| Crystal | Symmetry | Theory | Estimated energy gap [eV] |
|---|---|---|---|
| CaPdTi | I4/mmm | ML-r²SCAN | 0.00 |
| Pd3Ni2In2 | C2/m, no. 12 | ML-r²SCAN | 0.00 |